Crystal  Space group  Method  Formation energy [eV/atom]
Ag$_2$Rh$_3$Si  No. 65  ML-r2SCAN  -0.22